# Properties predicted by machine learning for real and hypothetical materials (not simulated directly)

Within ML-r²SCAN, C₁₅H₁₄O₃ [Pc] is found to have an electronic permittivity of 2.9.